Rough figures, taken from calculations and perturbed at random.

For Nb migration by the vacancy mechanism in Rh (Fm-3m, fcc, on Rh's site, paired with a vacancy of Rh), approximate r²SCAN gives the peak energy of the highest guest-atom jump as 1.63 eV.
Using approximate r²SCAN, we find that the (-/0) charge transition level above the VBM for the O_C-Al_Si associate in 4H-silicon carbide is 2.22 eV.
Approximate HSE E(impurity in Si₀.₅Ge₀.₅) − E(impurity in Si) for Cl (interstitial) at the boundary between the Si₀.₅Ge₀.₅ layer and the underlying Si(110) (1.19×10¹⁴ cm⁻²) (remark: the alloy is an ordered stand-in): -0.12 eV.
Evaluating the ΔE vs. main interface site (Ge site, Ge interior) for substitutional Bi on Ge or Si sites at the Si₀.₅Ge₀.₅/Ge(001) interface (1.55×10¹⁴ cm⁻²) (remark: the alloy is an ordered stand-in) with approximate r²SCAN gives 0.12 eV.
For the barrier height for electrons going from SrHfO₃ to SrZrO₃ of the interface of SrHfO₃ with SrZrO₃ on a (001) SrHfO₃ substrate (remark: this method failed a lab check: barrier for electrons), approximate dielectric-dependent hybrid with spin–orbit coupling yields -0.48 eV.
Here the barrier height ΦBp for Cu₂HgSiSe₄(110) (Pmn2₁) contacted by Pd₂Si(101̄0) (P6̄2m) (remark: this method failed a lab check: a barrier's change between two metals on one substrate) is given by approximate r2SCAN+rVV10 with HSE06 band edges as about 0.2 eV.
Based on approximate HSE, the E_bind (neutral pair from neutral constituents, isolated defects minus complex) for the Mnᵢ-B_Si associate in silicon is estimated at 1.48 eV.
In this work, the E_bind (neutral pair from neutral constituents, isolated defects minus complex) for the Si_Zr-Si_Zr associate in monoclinic zirconia at the approximate HSE level is 0.4 eV.
Entry for the CoSi₂(111)–1L WS₂ interface: approximate r2SCAN+rVV10 work of separation without relaxation = 0.48 J/m².
Modelling the indium impurity occupying silicon site 2 in plane 3, surrounded by 4 Si, at an amorphous Ti₀.₅₀Si₀.₅₀ contact on silicon (sample 17) with approximate r2SCAN (VASP, relaxed, spin orbit: False), one finds that the change in n-type Schottky barrier height is about 0.2 eV.
